Estimated by a model fitted to DFT

| compound | theory | remark | W_sep [J/m^2] |
|---|---|---|---|
| Cmcm VB(001) on Fm-3m DyH2(111) | ML-predicted r2SCAN+rVV10 | - | 2.66 |
| Immm V3B4(001) on Pnma NiSi(111) | ML-predicted r2SCAN+rVV10 | - | 4.5 |
| fcc Rh(100)/monoclinic Gd3BiO3(100) interface | ML-predicted r2SCAN+rVV10 | this method failed a lab check: work of separation | 2.99 |
| Pnma Ir2Si(010) on Fd-3m LaRh2(110) | ML-predicted r2SCAN+rVV10 | - | 3.94 |
| C2/c LaNbO4(010) on Cmcm Ta3N5(110) | ML-predicted r2SCAN+rVV10 | - | 1.43 |
| Fd-3m LaNi2(110) on P63/mmc Ti2AlC(0001) | ML-predicted r2SCAN+rVV10 | - | 3.59 |
| rhombohedral Zr3O(10-11)/orthorhombic RuB2(100) interface | ML-predicted r2SCAN+rVV10 | - | 4.27 |
| P21/m ZrTe3(10-1) on Fddd TiSi2(111) | ML-predicted r2SCAN+rVV10 | - | 0.84 |
| R-3m BaNiF6(11-20) on I-42d CuGaS2(101) | ML-predicted r2SCAN+rVV10 | - | 0.6 |
| Cmcm CaTi2O4(021) on I41md TaP(101) | ML-predicted r2SCAN+rVV10 | - | 2.84 |
| L12 ScRh3(110)/orthorhombic RuSb2(110) interface | ML-predicted r2SCAN+rVV10 | this method failed a lab check: work of separation | 3.12 |
| orthorhombic NbB(111)/cubic ZrRu(100) interface | ML-predicted r2SCAN+rVV10 | - | 5.2 |
| rhombohedral MoB2(10-14)/monoclinic HfTe3(001) interface | ML-predicted r2SCAN+rVV10 | - | 1.29 |
| P63/mmc Tl(0001) on C2/m CoGe(001) | ML-predicted r2SCAN+rVV10 | - | 1.97 |
| cubic YB12(111)/trigonal V6C5(0001) interface | ML-predicted r2SCAN+rVV10 | - | 5.64 |
| α-W(110)/ilmenite-type CaSnO3(01-12) interface | ML-predicted r2SCAN+rVV10 | this method failed a lab check: work of separation | 2.28 |